Surrogate-model predictions for possibly hypothetical materials (not calculations).

We ran ML-r2SCAN+rVV10 with HSE06 band edges on a film of pyrochlore Lu2Sn2O7(110) on hexagonal CdSe(11-20) and found that its valence offset (film less substrate) is -1.51 eV. When amorphous Sn0.49Al0.37Mg0.14O1.675 is calculated with ML-r2SCAN+rVV10 (remark: a learned potential made the glass), the Young's modulus is 142 GPa. We ran ML-r2SCAN meta-GGA on one gold and one phosphorus atom with their lattice sites swapped in RuAu3P3 (No. 4) (charge: 0) and found that its energy to exchange two nearby atoms is 1.95 eV. When GaSi2C4P (I-42m) is calculated with ML-r2SCAN meta-GGA, the electronic permittivity by r2SCAN is 7.08. We ran ML-r2SCAN+rVV10 on amorphous Pt66B19Ti15 oxide (remark: a learned potential made the glass) and found that its density is 6.58 g/cm³. When amorphous Ga0.13Si0.11Se0.76 is calculated with ML-HSE06 hybrid DFT (remark: a learned potential made the glass), the estimated gap without tail states is 2.11 eV. When the (110) face of Mo2SiN2 (No. 135) is calculated with ML-r2SCAN meta-GGA, the surface energy is 1.44 J/m². When a B2 VTc(110) contact to trigonal BiPO4(10-10) is calculated with ML-r2SCAN+rVV10 with HSE06 band edges (remark: this method failed a lab check), the electron barrier is 1.93 eV. We ran ML-r2SCAN with HSE06's shift on amorphous B0.76Si0.24O1.62 (remark: a learned potential made the glass; this method failed a lab check) and found that its estimated Tauc gap is 8.05 eV. We ran ML-r2SCAN with HSE06 band edges on a Mg substitutional on Cu (MgCu) in CuGa2AsSe2 (No. 119) (under the most favorable growth conditions for the defect) (remark: further charges may be stable) and found that its formation energy with Fermi level in mid gap is 0.27 eV. We ran ML-HSE06 hybrid DFT on a S substitutional on F (SF) in ZnAu2F8 (No. 14) (remark: further charges may be stable) and found that its transition level above valence band (+1/0) is 1.57 eV. When a Ni3La gate electrode on a-HfO2 is calculated with ML-r2SCAN meta-GGA (remark: a learned potential made the glass), the unrelaxed work of separation is 2.49 J/m². We ran ML-r2SCAN meta-GGA on the (0001) face of ScGa2In (No. 164) and found that its work function is 4.13 eV. When I4/m Hf5Te4(110) on R-3m CuAlO2(01-12) is calculated with ML-r2SCAN+rVV10 with HSE06 band edges (remark: this method failed a lab check), the electron barrier is 1.05 eV. When Ba2HfReN5 (I4/mmm) is calculated with ML-HSE06 hybrid DFT, the estimated band gap is 1.53 eV. When bilayer Hf3Te2 is calculated with ML-r2SCAN+rVV10 (remark: this method failed a lab check), the work of separation is 0.459 J/m².